# ML estimates for known or invented materials

Within ML-HSE, AlAs₂O₇Rb (Cm) is found to have an estimated band gap of 5.31 eV.
Within ML-r²SCAN, a dilute Zn impurity in tungsten (Pm3̄n) is found to have a heat of solution from its element of 0.99 eV.
KNa2I3 (R-3) was studied in ML-r2SCAN+rVV10, where its mean electron effective mass equals 0.31 electron masses.
Within ML-r2SCAN+rVV10, (H3O)Cd(HCl)Cl2F (C2/m) is found to have a mean electron effective mass of 0.47 electron masses.
Within ML-r2SCAN+rVV10 with HSE06 band edges, the 1L-BiOCl/Cu (110) interface (remark: this method failed a lab check) is found to have an electron barrier of -0.43 eV.
Within an ML model of the study of a defect (r2SCAN, against HSE06's band edges, with one trapped carrier's self-interaction removed), interstitial Br in Sr2CaO3 (P-3m1) (remark: further charges may be stable) is found to have a defect's formation energy in mid-gap, under the growth that favours it of 5.48 eV.
Within ML-r²SCAN, Cr₃InS₅ (C2/m) (at 300 kelvin) is found to have an isotopically pure lattice thermal conductivity of 2.56 W/(m K).
Within ML-r²SCAN, RbLi2Hf3H3O9 (C2/m) is found to have a bulk modulus of 60 GPa.
Within ML-r2SCAN+U, CsIr₂O₄ (P6₃22) is found to have an estimated band gap of 0.00 eV.
Within ML-r²SCAN, amorphous Si88Zr12 oxynitride with 35% N (remark: a learned potential made the glass) is found to have a static dielectric constant of 6.81.
Within ML-r²SCAN, Ta8Ge2CN6 (P63/mmc) is found to have an estimated band gap of 0.00 eV.
Within ML-r²SCAN, a-ZrO₂ covered by crystalline NbNiN₂, with 7 interfacial O atoms per nm² (remark: a learned potential made the glass; this method failed a lab check) is found to have an effective work function of 4.94 eV.
Within an ML model of a dielectric-dependent hybrid + spin-orbit coupling, the KNb₀.₇₅Ta₀.₂₅O₃/Pb₀.₅Sr₀.₅ZrO₃ interface grown on YGa₀.₂₅Lu₀.₇₅O₃(001) (remark: this method failed a lab check) is found to have an electron barrier from the first layer into the second of 2.03 eV.
Within ML-r2SCAN+rVV10, amorphous Sn63Te25Ga12 oxide (remark: a learned potential made the glass) is found to have a formation energy of -1.65 eV/atom.
The (102) surface of MnRu2Al3 (P4/mmm) was studied in ML-RPBE, where its adsorption energy of N by RPBE equals -0.64 eV.
Within ML-r2SCAN+rVV10, RbKNaBAs2 (C2/m) is found to have a hole mass of 1.36 m_e.
Within ML-r²SCAN, Fe2Co4Ga2C (P-3m1) is found to have a resistivity at 300 K of 35.6 μΩ cm.
Within ML-r2SCAN+rVV10, Ba₄LaO₇Y (P1̄) is found to have a mean electron effective mass of 0.71 electron masses.
Within ML-r²SCAN, Cu₃HgSe₄ (P4̄3m) is found to have a formation energy of -0.17 eV per atom.
Within ML-r2SCAN+rVV10, RaSrTe2 (P4/mmm) (at 300 K) is found to have an isotopically pure lattice thermal conductivity of 4.5 W/(m K).
Within ML-r²SCAN, AlFe₂S₅Sb (P2₁) is found to have an electronic permittivity by r2SCAN of 8.8.
Within ML-r²SCAN, BMgRu (Fddd) is found to have a shear modulus of 65 GPa.
A neutral carbon vacancy defect in CRe₂Rh (P6₃/mmc) (C-rich growth conditions) was studied in ML-r²SCAN, where its formation energy equals 1.11 eV.
Within ML-RPBE, a (110)-oriented CdO₄Pd₃ surface (Pm3̄n) is found to have an adsorption energy of H by RPBE of -0.92 eV.